Surrogate-model predictions for materials that may not exist (not calculations):

1. melt-quenched amorphous Hf0.39Zn0.37Zr0.24O1.63: ML-r2SCAN+rVV10 (remark: a learned potential made the glass) density 7.34 g/cm³